Learned estimates of DFT results for known or invented materials

At the ML-HSE06 + spin-orbit coupling level, In0.3125Ga0.6875P/MgS on InP(001) (remark: this method failed a lab check) shows a hole barrier from the first layer into the second of 2.02 eV.
At the ML-HSE06 + spin-orbit coupling level, AlAs0.875P0.125/InP on GaAs(001) (remark: this method failed a lab check) shows a hole barrier from the first layer into the second of -0.29 eV.
At the ML-HSE06 + spin-orbit coupling level, Hg0.6875Cd0.3125S/Hg0.5625Zn0.4375S0.8125Te0.1875 on InP(001) (remark: this method failed a lab check) shows a hole barrier from the first layer into the second of -0.26 eV.
According to ML-HSE06 + spin-orbit coupling, In0.4375Ga0.5625As0.625P0.375/ZnSe1−xTex (x = 0.0625), strained to GaAs (001) (remark: this method failed a lab check) has a hole barrier from the first layer into the second of 0.69 eV.
At the ML-HSE06 + spin-orbit coupling level, In0.3125Al0.6875As/Al0.6875Ga0.3125Sb0.5625P0.4375 on Si(001) (remark: this method failed a lab check) shows a hole barrier from the first layer into the second of -0.42 eV.
According to ML-HSE06 + spin-orbit coupling, MgS1−xSex (x = 0.8125)/CdS1−xTex (x = 0.625), strained to CdTe (001) (remark: this method failed a lab check) has a hole barrier from the first layer into the second of -1.01 eV.
According to ML-HSE06 + spin-orbit coupling, In0.25Ga0.75As0.3125Sb0.6875/Hg0.125Mg0.875Se on GaSb(001) (remark: this method failed a lab check) has a hole barrier from the first layer into the second of 1.83 eV.
According to ML-HSE06 + spin-orbit coupling, InAs/HgxCd1−xSe (x = 0.0625), strained to Al0.5Ga0.5Sb (001) (remark: this method failed a lab check) has a hole barrier from the first layer into the second of 0.72 eV.
At the ML-HSE06 + spin-orbit coupling level, InxGa1−xAs (x = 0.1875)/AlxGa1−xAs (x = 0.25), strained to In0.125Al0.875As (001) (remark: this method failed a lab check) shows a hole barrier from the first layer into the second of 0.13 eV.
At the ML-HSE06 + spin-orbit coupling level, Si1−xGex (x = 0.3125)/Si1−xGex (x = 0.03125), strained to Si0.71875Ge0.28125 (001) (remark: this method failed a lab check) shows a hole barrier from the first layer into the second of 0.17 eV.
According to ML-HSE06 + spin-orbit coupling, AlP1−xSbx (x = 0.9375)/In0.5625Al0.4375As0.5Sb0.5, strained to InAs (001) (remark: this method failed a lab check) has a hole barrier from the first layer into the second of -0.02 eV.
According to ML-HSE06 + spin-orbit coupling, MgxZn1−xO (x = 0.1875)/CdxZn1−xO (x = 0.125), strained to GaN (0001) (remark: this method failed a lab check) has a hole barrier from the first layer into the second of -0.21 eV.
According to ML-HSE06 + spin-orbit coupling, AlSb/InxGa1−xAs (x = 0.5625), strained to GaSb (001) (remark: this method failed a lab check) has a hole barrier from the first layer into the second of 0.03 eV.
At the ML-HSE06 + spin-orbit coupling level, InxGa1−xAs (x = 0.8125)/GaAs, strained to Si0.90625Ge0.09375 (001) (remark: this method failed a lab check) shows a hole barrier from the first layer into the second of 0.29 eV.
According to ML-HSE06 + spin-orbit coupling, HgxCd1−xS (x = 0.3125)/Hg0.125Zn0.5625Cd0.3125Se, strained to GaAs (001) (remark: this method failed a lab check) has a hole barrier from the first layer into the second of -0.47 eV.
At the ML-HSE06 + spin-orbit coupling level, InxGa1−xAs (x = 0.5)/In0.375Al0.125Ga0.5As0.5625P0.4375, strained to InP (001) (remark: this method failed a lab check) shows a hole barrier from the first layer into the second of 0.12 eV.
According to ML-HSE06 + spin-orbit coupling, InxGa1−xP (x = 0.5)/GaP, strained to GaAs (001) (remark: this method failed a lab check) has a hole barrier from the first layer into the second of -0.18 eV.
At the ML-HSE06 + spin-orbit coupling level, AlxGa1−xP (x = 0.6875)/AlxGa1−xP (x = 0.875), strained to GaP (001) (remark: this method failed a lab check) shows a hole barrier from the first layer into the second of 0.12 eV.
At the ML-HSE06 + spin-orbit coupling level, In0.0625Ga0.9375As0.8125P0.1875/Al0.875Ga0.125As0.75P0.25, strained to GaAs (001) (remark: this method failed a lab check) shows a hole barrier from the first layer into the second of 0.53 eV.
At the ML-HSE06 + spin-orbit coupling level, Al0.125Ga0.875As0.625Sb0.375/InxAl1−xAs (x = 0.6875), strained to In0.75Al0.25As (001) (remark: this method failed a lab check) shows a hole barrier from the first layer into the second of 0.50 eV.
According to ML-HSE06 + spin-orbit coupling, In0.625Ga0.375As0.5625P0.4375/ZnSe, strained to In0.875Ga0.125P (001) (remark: this method failed a lab check) has a hole barrier from the first layer into the second of 0.60 eV.
According to ML-HSE06 + spin-orbit coupling, AlxGa1−xP (x = 0.1875)/MgS1−xSex (x = 0.75), strained to Cd0.0625Mg0.9375Se (110) (remark: this method failed a lab check) has a hole barrier from the first layer into the second of 1.66 eV.
According to ML-HSE06 + spin-orbit coupling, InxGa1−xSb (x = 0.5)/Al0.0625Ga0.9375As0.3125Sb0.6875, strained to InAs (110) (remark: this method failed a lab check) has a hole barrier from the first layer into the second of 0.32 eV.
According to ML-HSE06 + spin-orbit coupling, In0.75Ga0.25As0.6875P0.3125/In0.375Al0.375Ga0.25As, strained to GaP (001) (remark: this method failed a lab check) has a hole barrier from the first layer into the second of 0.15 eV.
According to ML-HSE06 + spin-orbit coupling, HgxCd1−xS (x = 0.125)/AlAs1−xSbx (x = 0.3125), strained to In0.4375Ga0.5625As (001) (remark: this method failed a lab check) has a hole barrier from the first layer into the second of -1.29 eV.
At the ML-HSE06 + spin-orbit coupling level, InxAl1−xN (x = 0.1875)/InxGa1−xN (x = 0.1875), strained to Mg0.1875Zn0.8125O (0001) (remark: this method failed a lab check) shows a hole barrier from the first layer into the second of -0.48 eV.
According to ML-HSE06 + spin-orbit coupling, InxAl1−xSb (x = 0.75)/ZnxMg1−xTe (x = 0.25), strained to CdTe (001) (remark: this method failed a lab check) has a hole barrier from the first layer into the second of 1.13 eV.
According to ML-HSE06 + spin-orbit coupling, InxGa1−xAs (x = 0.875)/In0.4375Al0.375Ga0.1875As, strained to InP (110) (remark: this method failed a lab check) has a hole barrier from the first layer into the second of 0.33 eV.
According to ML-HSE06 + spin-orbit coupling, CdS1−xSex (x = 0.125)/MgS, strained to In0.1875Al0.1875Ga0.625As (110) (remark: this method failed a lab check) has a hole barrier from the first layer into the second of 1.11 eV.
According to ML-HSE06 + spin-orbit coupling, Si1−xGex (x = 0.03125)/Si1−xGex (x = 0.53125), strained to Ge (110) (remark: this method failed a lab check) has a hole barrier from the first layer into the second of -0.25 eV.
According to ML-HSE06 + spin-orbit coupling, AlSb/Al0.625Ga0.375As0.0625Sb0.9375, strained to CdSe (001) (remark: this method failed a lab check) has a hole barrier from the first layer into the second of -0.13 eV.
At the ML-HSE06 + spin-orbit coupling level, GaAs1−xSbx (x = 0.75)/AlAs0.3125P0.1875Sb0.5, strained to InP (001) (remark: this method failed a lab check) shows a hole barrier from the first layer into the second of 0.77 eV.